Approximate values from a learned model for known or invented materials (not calculations):

Calculations on Pm-3m Pd3Sn(111) on Pnma LaYO3(110) with ML-r2SCAN+rVV10 with HSE06 band edges (remark: this method failed a lab check) yield a Schottky barrier Φ$_{n}$ of 3.7 eV.